Estimated by a model fitted to DFT

tetragonal NbAs(103) with a tetragonal CrO₂(110) overlayer
functional: ML-predicted r2SCAN+rVV10
ideal work of separation (W_sep): 1.46 J/m2

P4/mmm NbIr(101) on Fdd2 PdF4(110)
functional: ML-predicted r2SCAN+rVV10
remark: this method failed a lab check: work of separation
ideal work of separation (W_sep): 5.31 J/m2

cubic Li₂Te(111) with a cubic Li₃Sb(111) overlayer
functional: ML-predicted r2SCAN+rVV10
ideal work of separation (W_sep): 0.82 J/m2

triclinic Fe₃Al₂Si₃(001) with a TiSi₂(010) [Fddd] overlayer
functional: ML-predicted r2SCAN+rVV10
remark: this method failed a lab check: work of separation
ideal work of separation (W_sep): 3.28 J/m2

Cmcm HfSi2(010) on P63/mmc La(0001)
functional: ML-predicted r2SCAN+rVV10
ideal work of separation (W_sep): 2.9 J/m2

cubic YIr₂(111) with a cubic TaIr₃(111) overlayer
functional: ML-predicted r2SCAN+rVV10
ideal work of separation (W_sep): 4.53 J/m2

Sr(111) bonded to La₂O₃(0001)
functional: ML-predicted r2SCAN+rVV10
remark: this method failed a lab check: a work of adhesion's change between two substrates
separation work: 0.71 J/m2

CsCl-type YbPd(111) with a monoclinic CoGe(110) overlayer
functional: ML-predicted r2SCAN+rVV10
ideal work of separation (W_sep): 2.97 J/m2

monoclinic TaSb₂(001) with an orthorhombic NiGe(001) overlayer
functional: ML-predicted r2SCAN+rVV10
ideal work of separation (W_sep): 2.64 J/m2

tetragonal SrMoO₄(101) with a rhombohedral RbDyO₂(0001) overlayer
functional: ML-predicted r2SCAN+rVV10
ideal work of separation (W_sep): 0.53 J/m2

Fm-3m NbN(100) on R-3m Bi(01-15)
functional: ML-predicted r2SCAN+rVV10
ideal work of separation (W_sep): 0.91 J/m2

monoclinic Hf₂Te(001) with an orthorhombic Zr₂Se(100) overlayer
functional: ML-predicted r2SCAN+rVV10
ideal work of separation (W_sep): 1.24 J/m2

I4/mmm Ba2ZrS4(001) on Pm-3m CsPbF3(100)
functional: ML-predicted r2SCAN+rVV10
ideal work of separation (W_sep): 0.71 J/m2

hexagonal Ta₂GaC(0001) with a C15 YNi₂(111) overlayer
functional: ML-predicted r2SCAN+rVV10
ideal work of separation (W_sep): 3.62 J/m2

cubic ZnS(110) with a C49 ZrSi₂(010) overlayer
functional: ML-predicted r2SCAN+rVV10
remark: this method failed a lab check: work of separation
ideal work of separation (W_sep): 1.67 J/m2

tetragonal AlInP₂(112) [zincblende (110)] with a monoclinic LaTaO₄(100) overlayer
functional: ML-predicted r2SCAN+rVV10
ideal work of separation (W_sep): 1.23 J/m2

rhombohedral LaCuO₂(112̄0) with a TaN(101̄0) [P6̄m2] overlayer
functional: ML-predicted r2SCAN+rVV10
remark: this method failed a lab check: work of separation
ideal work of separation (W_sep): 1.06 J/m2

body-centered tetragonal In(101) with a fcc Cu(110) overlayer
functional: ML-predicted r2SCAN+rVV10
ideal work of separation (W_sep): 2.24 J/m2

hexagonal Co(101̄0) with a monoclinic CoGe(100) overlayer
functional: ML-predicted r2SCAN+rVV10
ideal work of separation (W_sep): 3.26 J/m2

cubic PbSe(100) with a L12 HfIr₃(100) overlayer
functional: ML-predicted r2SCAN+rVV10
remark: this method failed a lab check: work of separation
ideal work of separation (W_sep): 2.46 J/m2

cubic LaMg(110) with a hexagonal Hf₅Al₃N(101̄0) overlayer
functional: ML-predicted r2SCAN+rVV10
ideal work of separation (W_sep): 2.36 J/m2

I4/mcm TlInSe2(110) on Fm-3m Na2O(110)
functional: ML-predicted r2SCAN+rVV10
ideal work of separation (W_sep): 1.13 J/m2

cubic ScS(100) with a fcc Pt(100) overlayer
functional: ML-predicted r2SCAN+rVV10
ideal work of separation (W_sep): 3.37 J/m2

rock-salt NaI(110) with a cubic ZrO₂(110) overlayer
functional: ML-predicted r2SCAN+rVV10
ideal work of separation (W_sep): 0.7 J/m2